Approximate values from a learned model for real and hypothetical materials:

At the ML-r2SCAN level, ZrPd8 (I4/mmm) shows a shear modulus of 59 GPa.
At the ML-r2SCAN level, Tl₂U₂O₇ (C2/m) shows a shear modulus of 22.3 GPa.
At the ML-r2SCAN level, Bi₃TaO₇ (P2₁) shows a shear modulus of 47.3 GPa.
According to ML-r2SCAN, Ba₂Mg₅Cu₂P₃Pt₂Rh₄ (P4̄m2) has a shear modulus of 43.4 GPa.
According to ML-r²SCAN+rVV10, LaY₂Cd₃Te₃As₃ (Pm) has a shear modulus of 26.0 GPa.
According to ML-r2SCAN, Rb₂Sr₃Br₈ (C2/m) has a shear modulus of 4.38 GPa.
At the ML-r2SCAN level, Ac2LaPb2C2N (P21/m) shows a shear modulus of 22.8 GPa.
At the ML-r2SCAN level, Ni₅Sb₂ (R3̄m) shows a shear modulus of 45.2 GPa.
At the ML-r2SCAN level, V₄CAu₂ (Pbam) shows a shear modulus of 81 GPa.
At the ML-r2SCAN level, PtGeHf (P2₁3) shows a shear modulus of 56 GPa.
At the ML-r2SCAN level, BaPtZn₂Ge (I4mm) shows a shear modulus of 27.7 GPa.
At the ML-r2SCAN level, Ba₃La₂WO₉ (P3̄m1) shows a shear modulus of 43.5 GPa.
At the ML-r²SCAN+rVV10 level, Ba₂Rh₃Sn (R3̄m) shows a shear modulus of 33.5 GPa.
According to ML-r2SCAN, Sc₄GeSe₃ (R3̄m) has a shear modulus of 50 GPa.
According to ML-r²SCAN+rVV10, La₃MgAlTe₇ (P6₃) has a shear modulus of 21.8 GPa.
According to ML-r²SCAN+U, Ca₂RuTa₂O₈ (P1̄) has a shear modulus of 55 GPa.
According to ML-r²SCAN+rVV10, H20C17N5O5 (Pm) has a shear modulus of 6.9 GPa.
At the ML-r2SCAN level, ZrTi₂N₂ (R3̄m) shows a shear modulus of 131 GPa.
At the ML-r2SCAN level, Ca₈Pd₅Pt (I4̄) shows a shear modulus of 19.6 GPa.
According to ML-r²SCAN+rVV10, PaSnI6 (P1) has a shear modulus of 6.3 GPa.
At the ML-r2SCAN level, La₁₆Mg₃AlPd₄ (P4/nmm) shows a shear modulus of 16.4 GPa.
At the ML-r2SCAN level, ordered Ta₄Se₀.₅S₀.₅ (P2₁/m) shows a shear modulus of 53 GPa.
At the ML-r²SCAN+U level, Mg₆MnNbO₈ (Fm3̄m) shows a shear modulus of 109 GPa.
According to ML-r2SCAN, Sr₂ScIr₄Th₃ (P4̄m2) has a shear modulus of 23.1 GPa.